{"formula": "amorphous Al51Sr28Si21 oxide", "xc": "ML-r2SCAN meta-GGA", "remark": "a learned potential made the glass", "estimated band gap including tail states [eV]": 4.13}
{"formula": "RhAs2", "sg": "P21/c", "case": "Si on As's site", "xc": "ML-r2SCAN with HSE06 band edges", "remark": "further charges may be stable", "transition level ε(0/-1) measured from the VBM [eV]": 0.00}
{"formula": "KHoS2 (10-11) [R-3m] covered by SiO2 (001) [I-42d]", "xc": "ML-r2SCAN+rVV10", "remark": "this method failed a lab check", "W_sep [J/m^2]": 1.33}
{"formula": "CdSiSb2", "sg": "I-42d, no. 122", "case": "missing cadmium atom, growth conditions most conducive to defect formation", "xc": "ML-r2SCAN+rVV10 with HSE06 band edges", "remark": "further charges may be stable", "defect formation enthalpy with the Fermi energy at midgap [eV]": 0.75}
{"formula": "TbHg (100) [Pm-3m] covered by V2GaC (0001) [P6_3/mmc]", "xc": "ML-r2SCAN+rVV10", "remark": "this method failed a lab check", "W_sep [J/m^2]": 3.39}
{"formula": "film of Nb (110) on SrMoO4 (001) (scheelite type)", "xc": "ML-r2SCAN+rVV10 with HSE06 band edges", "electron injection barrier [eV]": 0.68}
{"formula": "As2PRhOF17", "sg": "C2/c, no. 15", "case": "neutral missing arsenic atom, As-rich limit", "xc": "ML-r2SCAN+rVV10", "energy of formation [eV]": 9.91}
{"formula": "Cs3Yb(SO4)3", "sg": "Cc", "xc": "ML-r2SCAN meta-GGA", "rigidity modulus [GPa]": 13.8}